compound & symmetry & case & functional & remark & result \\
\hline
In$_2$Sr$_3$O$_6$ & Imma & - & ML-HSE06 with spin-orbit coupling & - & estimated band gap 2.44 eV \\
crystalline Nb3TiN4 on amorphous HfO2 with 4.5 O/nm² between them & - & - & ML-r2SCAN & a learned potential made the glass; this method failed a lab check & effective gate work function φ$_m$,eff 4.93 eV \\
Pt$_4$Hg$_2$Cu$_3$InSe$_{12}$ & Cmm2 & - & ML-PBEsol+SOC & - & intrinsic resistivity at 300 K 90 μΩ·cm \\
Pb$_2$AgNaBr$_6$ & Pm$\bar{3}$m & - & ML-r²SCAN+rVV10 & - & estimated band gap 2.03 eV \\
I4/mmm In(110) on I4/mcm BaTe2(112), fit 2 & - & - & ML-r²SCAN+rVV10 with HSE06 band edges & this method failed a lab check & electron injection barrier 0.67 eV \\
Sc$_2$MnBaS$_5$ & Pmc2$_1$ & neutral scandium vacancy (V$_\text{Sc}$), μ_Sc at the Sc-rich limit & ML-r²SCAN+rVV10 & - & defect formation enthalpy ΔH$_f$ 7.19 eV \\
SnCd$_2$P$_4$ & Pnma & carbon interstitial (C$_\text{i}$) & an ML model of the study of a defect (r²SCAN, against HSE06's band edges) & further charges may be stable & E$_f$(defect) at E$_F$ = (E$_V$ + E$_C$)/2 for the most favorable chemical potentials 3.53 eV \\
amorphous Ti48Zr43Al9 oxide & - & - & ML-r²SCAN+rVV10 & a learned potential made the glass & tensile modulus 133 GPa \\
NiYB$_3$ & Cmcm & (010) facet & ML-RPBE & - & DFT-RPBE adsorption energy E$_{ads}$ of H -0.57 eV \\
HfAlBO$_5$ & C2/c & - & ML-HSE06 & - & optical permittivity ε$_{opt}$ 3.41 \\
Ag$_4$ReLi$_3$F$_{12}$ & P4$_2$/mcm & - & ML-HSE06 & - & optical permittivity ε$_{opt}$ 2.69 \\
Ta (110)/β-gallia-type Ga$_2$O$_3$ (100) interface & - & - & ML-r²SCAN+rVV10 with HSE06 band edges & - & electron injection barrier 0.18 eV \\
C₁₅H₁₃AgN₈O₃ & No. 5 & Zn substitutional on N (Zn_N) & ML-DD-RSH-CAM & further charges may be stable & ε(0/+) − E$_v$ 1.97 eV \\
amorphous Ge81Sr19 oxide & - & - & ML-r2SCAN & a learned potential made the glass & formation energy per atom -2.28 eV atom⁻¹ \\
Zn$_2$Pt$_8$As & P4/mmm & - & ML-r2SCAN & - & incompressibility 225 GPa \\
LaRu$_2$/AlGaN$_2$ (10$\bar{1}$0) Schottky contact & - & - & ML-r2SCAN & - & interfacial energy 0.49 J/m^2 \\